The numbers that follow are not calculations or measurements: all are machine-learned estimates of what the specified method would give. Some random noise has been added.

Within the estimated HSE06 hybrid DFT approximation, the interstitial trapping energy (energy before capture minus energy after, neutral charge states throughout) for W at an interstitial site attached to the dopant-decorated vacancy Zn2V in diamond cubic Si (Fd-3m) takes the value about 2.68 eV.
The estimated HSE06 hybrid DFT number for the binding energy Eb (neutral pair from neutral constituents, positive = bound) of the Ti–W complex (Ti(i)–W(Si)) in diamond cubic silicon is about 2.4 eV.
Q: What is the estimated HSE06 hybrid DFT full dissociation energy (cost of separating the cluster into a vacancy and individual dopants, all neutral) for a complex of one vacancy and one C and one Zn on adjoining lattice sites in diamond cubic Si (Fd-3m)? A: 2.3 eV.
Turning to a vacancy decorated with one Zn and two Bi on adjacent substitutional sites in diamond cubic Si (Fd-3m) (remark: all defects neutral), the estimated HSE06 hybrid DFT total binding energy amounts to about 5.8 eV.
For the complex formed by vanadium on a lattice site and zirconium at an interstitial site in diamond-cubic Ge, the binding energy (positive if they attract) (between neutral defects) at the estimated HSE06 hybrid DFT level of theory is about 1.7 eV.
Next is an As–vacancy defect pair (AsSi–VSi) in zincblende Si0.5Ge0.5 (alloy in an ordered configuration), where estimated HSE06 hybrid DFT puts the binding energy E_b (positive if bound) for neutral pair from neutral constituents at 1.5 eV.
Within the estimated HSE06 hybrid DFT approximation, the sequential binding energy (energy with which the preformed neutral cluster holds one further neutral interstitial) for the N_i defect added to a vacancy whose nearest neighbours include one Al in Ge (germanium) takes the value 3.6 eV.
The estimated HSE06 hybrid DFT number for the binding energy of the complex (neutral pair from neutral constituents, energy released on pairing) of the In_Si–Zn_Ge pair in zinc-blende SiGe (F-43m, ordered arrangement of the alloy atoms) is 0.36 eV.
